Machine-learning estimates, not calculations

| Formula | Method | Remark | W_sep [J/m²] |
|---|---|---|---|
| film of face-centered cubic Al(110) on hexagonal GaS(0001) | ML-r2SCAN+rVV10 | this method failed a lab check: work of separation | 0.31 |